Estimates, from a fitted model

Bear in mind that Pb0.9Sn0.1S has an ML-estimated band gap of 0.49 electron volts. The ML-estimated band gap of Hg0.5Ni0.5Cl2 takes the value 2.73 eV.